* amorphous Si$_{0.6}$Se$_{0.16}$S$_{0.24}$: ML-HSE06 (remark: a learned potential made the glass) predicted gap without tail states 2.32 eV
* amorphous Si60Mg40 oxynitride with 21% N: ML-r2SCAN (remark: a learned potential made the glass) predicted E$_g$ including tail states 3.49 eV
* amorphous Si59Ta25Mg16 oxynitride with 38% N: ML-HSE06 (remark: a learned potential made the glass) predicted E$_g$ including tail states 3.49 eV
* amorphous Sb$_{0.18}$Se$_{0.82}$: ML-HSE06 (remark: a learned potential made the glass) predicted gap without tail states 1.57 eV
* amorphous tantalum germanium strontium oxynitride (Ge/(Ta+Ge+Sr) = 0.41, Sr/(Ta+Ge+Sr) = 0.11, N/(N+O) = 0.33): ML-r2SCAN (remark: a learned potential made the glass) predicted E$_g$ including tail states 2.65 eV
* amorphous Al$_{0.56}$Ta$_{0.36}$Mg$_{0.08}$O$_{1.82}$: ML-r2SCAN (remark: a learned potential made the glass) predicted E$_g$ including tail states 3.87 eV
* amorphous Ge$_{0.27}$Se$_{0.47}$S$_{0.26}$: ML-HSE06 (remark: a learned potential made the glass) predicted gap without tail states 2.60 eV
* amorphous Si$_{0.21}$Sb$_{0.11}$Te$_{0.68}$: ML-HSE06 (remark: a learned potential made the glass) predicted gap without tail states 1.59 eV
* amorphous La$_{0.39}$Sr$_{0.37}$Si$_{0.24}$O$_{1.44}$: ML-HSE06 (remark: a learned potential made the glass) predicted E$_g$ including tail states 4.92 eV
* amorphous silicon titanium oxynitride (Ti/(Si+Ti) = 0.39, N/(N+O) = 0.14): ML-r2SCAN (remark: a learned potential made the glass) predicted E$_g$ including tail states 2.33 eV
* Si0.79Ta0.12Mg0.09Ox glass: ML-HSE06 (remark: a learned potential made the glass) predicted E$_g$ including tail states 5.11 eV
* amorphous Ge$_{0.36}$Si$_{0.47}$As$_{0.17}$: ML-r²SCAN+D3 (remark: a learned potential made the glass) predicted gap without tail states 1.57 eV
* amorphous Ga$_{0.13}$Ge$_{0.09}$As$_{0.46}$S$_{0.32}$: ML-HSE06 (remark: a learned potential made the glass) predicted gap without tail states 1.97 eV
* amorphous magnesium silicon tantalum oxynitride (Si/(Mg+Si+Ta) = 0.23, Ta/(Mg+Si+Ta) = 0.19, N/(N+O) = 0.1): ML-HSE06 (remark: a learned potential made the glass) predicted E$_g$ including tail states 4.51 eV
* amorphous Si60Y29La11 oxide: ML-r2SCAN (remark: a learned potential made the glass) predicted E$_g$ including tail states 4.61 eV
* amorphous Ga$_{0.29}$Sb$_{0.15}$Te$_{0.56}$: ML-HSE06 (remark: a learned potential made the glass) predicted gap without tail states 1.59 eV
* amorphous Si$_{0.8}$Al$_{0.2}$O$_{1.9}$: ML-r2SCAN (remark: a learned potential made the glass) predicted E$_g$ including tail states 4.99 eV
* amorphous silicon strontium oxynitride (Sr/(Si+Sr) = 0.22, N/(N+O) = 0.35): ML-HSE06 (remark: a learned potential made the glass) predicted E$_g$ including tail states 4.29 eV
* amorphous Ge58Te42: ML-HSE06 (remark: a learned potential made the glass) predicted gap without tail states 1.26 eV
* amorphous Yb63Si31Ta6 oxynitride with 27% N: ML-r2SCAN (remark: a learned potential made the glass) predicted E$_g$ including tail states 2.63 eV
* amorphous La73As27 oxide: ML-HSE06 (remark: a learned potential made the glass) predicted E$_g$ including tail states 4.88 eV
* amorphous silicon aluminum oxynitride (Al/(Si+Al) = 0.05, N/(N+O) = 0.14): ML-r2SCAN (remark: a learned potential made the glass) predicted E$_g$ including tail states 4.22 eV
* amorphous Si$_{0.44}$Al$_{0.36}$Mg$_{0.2}$O$_{1.62}$: ML-HSE06 (remark: a learned potential made the glass) predicted E$_g$ including tail states 5.45 eV
* amorphous As41Ge59: ML-r²SCAN+D3 (remark: a learned potential made the glass) predicted gap without tail states 1.30 eV
* amorphous Al67Ta33 oxide: ML-r2SCAN (remark: a learned potential made the glass) predicted E$_g$ including tail states 3.88 eV
* amorphous Ta$_{0.11}$Ge$_{0.34}$Te$_{0.4}$S$_{0.15}$: ML-HSE06 (remark: a learned potential made the glass) predicted gap without tail states 1.50 eV
* amorphous Al$_{0.48}$Te$_{0.45}$Y$_{0.07}$O$_{1.72}$: ML-r2SCAN (remark: a learned potential made the glass) predicted E$_g$ including tail states 2.87 eV
* amorphous Ge$_{0.26}$Se$_{0.56}$S$_{0.18}$: ML-HSE06 (remark: a learned potential made the glass) predicted gap without tail states 2.53 eV
* amorphous Si$_{0.72}$Ta$_{0.28}$O$_{2.14}$: ML-HSE06 (remark: a learned potential made the glass) predicted E$_g$ including tail states 5.36 eV
* amorphous Al$_{0.57}$Si$_{0.3}$La$_{0.13}$O$_{1.65}$: ML-r2SCAN (remark: a learned potential made the glass) predicted E$_g$ including tail states 4.26 eV
* amorphous Ge24As13Te63: ML-HSE06 (remark: a learned potential made the glass) predicted gap without tail states 1.29 eV
* amorphous Ta$_{0.62}$La$_{0.33}$Al$_{0.05}$O$_{2.12}$: ML-HSE06 (remark: a learned potential made the glass) predicted E$_g$ including tail states 4.93 eV